Estimated by a model fitted to DFT

V_Si-mediated In_Si diffusion in 3C-silicon carbide (q = 0) was studied in estimated r²SCAN, where its migration barrier equals 5.9 eV.
Sn diffusing interstitially in zinc blende ZnS (q = 0) was studied in ML-HSE06, where its migration barrier equals 0.73 eV.
Within surrogate HSE06, Ti migration by the interstitial mechanism in WSe2 (P63/mmc) (bulk 2H, charge 0) is found to have a migration barrier of 1.55 eV.
Within surrogate r²SCAN, Au migration by the interstitial mechanism in Ga2O3 (C2/m) (β-phase, charge -1) is found to have a migration barrier of 0.84 eV.